Estimates, from a fitted model

Columns: ML-estimated band gap energy [eV]; ML-estimated highest zone-centre phonon frequency [cm⁻¹]; ML-estimated optical dielectric constant
Rb3 Se1 Te3: 1.09 187 6.1
O5 Ta3: 0.26 730 11.2
BaCuS2: 1.46 357 6.5
N1 S1 Ta1: 1.50 687 9.5
Cs₁.₈Rb₀.₂NaVO₄: 3.90 854 2.96
Ag₀.₉₂Li₀.₀₈LaSiS₄: 3.25 547 6.2
PrAg3Se3: 1.17 191 8.5
CeIn2Ge4Ir4: 0.23 300 23.0
O3 Y1 Zn1: 3.93 652 3.72
Cu₃N₀.₈B₀.₂O₀.₃₉₆: 1.68 932 7.4
Zn₀.₇₉Ba₀.₂₁O [P6₃mc]: 3.48 628 3.62
Mo₀.₇₅Sn₀.₂₅Se₂: 1.03 340 13.0
ZnIn₂Se₁.₁₄Te₂.₈₆: 1.51 202 8.0
Ag2 Mn1 Se4 Sn1: 1.28 246 7.8
S₀.₉₅Se₀.₀₅F₆: 8.13 1149 1.73
Cu1 Gd1 S6 V2 [P1̄]: 0.80 422 10.6
Sr1.6Ti0.4O2.28N0.66: 2.64 949 4.14
Al1 N1 O4 Sn1: 3.43 1157 3.26
Bi1 Cu1 Te2: 0.29 153 22.0
Ca1 Ga1 Mg2 N3: 2.89 698 4.94
Cd4 Cs3 Ga3 S2 Se8: 2.58 348 4.75
Co1 In5 S8 [P4̄2c]: 1.51 358 6.7
B3 Cs2 Mn2 P5: 1.51 924 6.5
Os0.2Hf0.8S2: 0.89 385 9.8
O9 P2 Sn2: 5.13 1197 2.85
Mg0.25Mn0.75GeN2: 2.75 815 5.3
Cs₀.₇₈In₀.₁₄Ga₀.₈₆Se₂: 2.42 296 4.56
Rb₀.₉₄Cs₀.₀₆BS₂O₈: 7.76 1381 2.33
Cd₀.₀₆₀₄Zn₀.₉₄₆₆Te₀.₉₄₅Sb₀.₀₄₉: 2.03 193 7.5
InSb₀.₁P₀.₉: 1.12 324 10.2
Zn₀.₈₂Cd₂.₁₈P₂: 0.88 307 13.2
Bi2 Br9 K3: 2.63 190 3.97